Estimates for ideal, clean interfaces

With ML-predicted r²SCAN+rVV10, we obtain for Fm-3m InTe(111) on P63/mmc Pt2B(0001) a work of separation per unit area of 2.26 J m-2.

With ML-predicted r²SCAN+rVV10, we obtain for I41md NbAs(001) on Pnnm Ti2Se(010) a work of separation per unit area of 3.91 J m-2.

Calculations on hexagonal CuS(0001)/fluorite CaF2(110) with ML-predicted r²SCAN+rVV10 (remark: this method failed a lab check: work of separation) yield a work of separation per unit area of 0.5 J m-2.

Calculations on hexagonal Nb3Te4(10-10)/tetragonal Zr3GeO8(001) with ML-predicted r²SCAN+rVV10 (remark: this method failed a lab check: work of separation) yield a work of separation per unit area of 1.24 J m-2.

Calculations on cubic ScSb(100)/tetragonal Sn(100) with ML-predicted r²SCAN+rVV10 yield a work of separation per unit area of 0.79 J m-2.

Calculations on Ni(001) on Si3N4(0001) (α-silicon nitride structure) with ML-predicted r²SCAN+rVV10 (remark: this method failed its lab check) yield an interface separation energy of 2.96 J m-2.

Calculations on tetragonal CoPt(001)/cubic Ca(100) with ML-predicted r²SCAN+rVV10 yield a work of separation per unit area of 3.21 J m-2.

Calculations on cubic SrPd2(100)/orthorhombic CaZrO3(010) with ML-predicted r²SCAN+rVV10 (remark: this method failed a lab check: work of separation) yield a work of separation per unit area of 1.47 J m-2.

Calculations on cubic NiMnSb(111)/CaCu5-type YCo5(0001) with ML-predicted r²SCAN+rVV10 yield a work of separation per unit area of 3.93 J m-2.

With ML-predicted r²SCAN+rVV10, we obtain for cubic V3Si(100)/trigonal MgBr2(0001) (remark: this method failed a lab check: work of separation) a work of separation per unit area of 0.46 J m-2.

With ML-predicted r²SCAN+rVV10, we obtain for orthorhombic TiSi(001)/InSe(0001) (P-6m2) (remark: this method failed a lab check: work of separation) a work of separation per unit area of 0.68 J m-2.

With ML-predicted r²SCAN+rVV10, we obtain for tetragonal VNi3(101)/cubic DyH2(111) a work of separation per unit area of 3.14 J m-2.